Output of a DFT surrogate for real and hypothetical materials (not simulated directly)

Q: What does ML-HSE06+SOC give for the junction between In0.375Al0.625As0.9375Sb0.0625 and In0.25Al0.75As0.3125P0.6875, (001) orientation, at the in-plane lattice constant of GaAs0.4375P0.5625 (remark: this method failed a lab check)?
A: The CBO (In0.25Al0.75As0.3125P0.6875 − In0.375Al0.625As0.9375Sb0.0625) is -0.1 eV.

Q: What does ML-HSE06+SOC give for the junction between Ga0.1875In0.8125As and Zn0.0625Mg0.9375Se0.5Te0.5, (001) orientation, at the in-plane lattice constant of ZnTe (remark: this method failed a lab check)?
A: The CBO (Zn0.0625Mg0.9375Se0.5Te0.5 − In0.8125Ga0.1875As) is 1.5 eV.

Q: What does ML-HSE06+SOC give for the junction between InP0.25As0.75 and Ga0.0625In0.9375As, (001) orientation, at the in-plane lattice constant of InP (remark: this method failed a lab check)?
A: The CBO (In0.9375Ga0.0625As − InAs0.75P0.25) is -0.1 eV.

Q: What does ML-HSE06+SOC give for the junction between In0.125Al0.8125Ga0.0625N and In0.1875Al0.375Ga0.4375N, (10−10) orientation, at the in-plane lattice constant of GaN (remark: this method failed a lab check)?
A: The CBO (In0.1875Al0.375Ga0.4375N − In0.125Al0.8125Ga0.0625N) is -0.6 eV.

Task: estimate the ML-HSE06+SOC result for the junction between In0.125Al0.5Ga0.375As and InP0.875As0.125, (001) orientation, at the in-plane lattice constant of In0.125Ga0.875As (remark: this method failed a lab check).
Answer: CBO (InAs0.125P0.875 − In0.125Al0.5Ga0.375As) -0.5 eV

Q: What does ML-HSE06+SOC give for the junction between Al0.9375Ga0.0625As0.375Sb0.625 and In0.5Al0.5P0.5Sb0.5, (110) orientation, at the in-plane lattice constant of InP (remark: this method failed a lab check)?
A: The CBO (In0.5Al0.5P0.5Sb0.5 − Al0.9375Ga0.0625As0.375Sb0.625) is 0.0 eV.

Q: What does ML-HSE06+SOC give for the junction between In0.625Ga0.375As0.375P0.625 and indium phosphide, (001) orientation, at the in-plane lattice constant of In0.75Ga0.25P (remark: this method failed a lab check)?
A: The CBO (InP − In0.625Ga0.375As0.375P0.625) is 0.0 eV.

Task: estimate the ML-HSE06+SOC result for the junction between In0.4375Ga0.5625As0.75P0.25 and Cd0.5Mg0.5S0.4375Se0.5625, (001) orientation, at the in-plane lattice constant of InP (remark: this method failed a lab check).
Answer: CBO (Cd0.5Mg0.5S0.4375Se0.5625 − In0.4375Ga0.5625As0.75P0.25) 0.4 eV